* NaMo2(AsO4)3 in R-3c, (01-12) surface: ML-DFT-r2SCAN H$_2$O adsorption energy using the regularized-restored SCAN (r²SCAN) functional -1.2 eV
* rhombohedral HfHgF$_6$ in R-3: ML-r2SCAN+U bulk modulus B 13 GPa
* Ge solute in Cu at 550 K: ML-DFT-r2SCAN segregation free energy at grain boundaries (ΔF$_{seg}$) -0.4 eV
* GaN–a-B$_{0.5}$La$_{0.5}$O$_{1.29}$N$_{0.14}$ interface: ML-r2SCAN with hybrid band edges (remark: a learned potential made the glass; this method failed a lab check) conduction-edge offset (insulator minus the semiconductor) 2.4 eV
* Ba$_x$Ca$_{1-x}$HfO$_3$ (x = 0.5)/La$_x$Y$_{1-x}$LuO$_3$ (x = 0.5) on a (001) Ba$_{0.5}$Pb$_{0.5}$Hf$_{0.75}$Sn$_{0.25}$O$_3$ substrate: an ML model of a dielectric-dependent hybrid + spin-orbit coupling (remark: this method failed a lab check) valence band discontinuity ΔE$_v$ (positive if higher in the first layer) -0.9 eV
* stack of two NbTe$_2$Cl$_2$ monolayers: ML-r2SCAN+rVV10 (remark: this method failed a lab check) work of adhesion (W$_{ad}$) 0.25 J m⁻²
* orthorhombic Ga$_4$Ag$_4$Y$_3$ in Immm: ML-DFT-r2SCAN elastic shear modulus 41 GPa
* Sc5HfN5 in C2/m: ML-DFT-r2SCAN ħω_p (r²SCAN) 3.8 eV